These calculated values have been blurred a little, so none is exact.

If approximate r2SCAN is used for Ru-vacancy-assisted migration of Ru-site Re in Ru (P63/mmc, hcp), the resulting vacancy formation energy E_f is 2.57 eV.
Q: What is the approximate r2SCAN segregation energy relative to bulk silicon for the Si0.5Ge0.5/Si(110) heterostructure with an interfacial Ge or Si atom replaced by As (impurity sheet density 1.19×10¹⁴ cm⁻²) (remark: the alloy is an ordered stand-in)? A: about -0.02 eV.
This section concerns S migration by the vacancy mechanism in AlN (P63mc, wurtzite, on N's site, paired with a vacancy of N, charge +2) (remark: The guest and the vacancy have formal charges of one sign, so they may repel, and be kept together only by the definition), whose migration energy in the (0 0 1) plane in approximate HSE06 is about 4.66 eV.
In the case of the Co Σ19(331) GB with B_Co at the loose site, the average segregation energy per defect from approximate r2SCAN is -0.81 eV.
If you need the migration barrier Em in the [0 0 1] direction for Zn diffusing interstitially in HfSiO4 (I41/amd, zircon-type, doubly positive), approximate r2SCAN gives 0.42 eV.
We consider a ZrAg contact to H-terminated diamond(100) (remark: this method failed its lab check), for which the approximate r²SCAN with HSE06 band edges p-type Schottky barrier is 0.34 eV.
The valence band offset ΔEv (positive if lower in MgSe0.25Te0.75) obtained with approximate HSE06+SOC for Zn0.3125Cd0.6875Te/MgSe0.25Te0.75 on CdTe(001) is about 0.96 eV.
Going by approximate r²SCAN+rVV10, the interface separation energy for the Ag(111) (Fm-3m)/BeP2(110) (C2/c) interface (remark: this method failed a lab check: work of separation) should be about 1.3 J m-2.
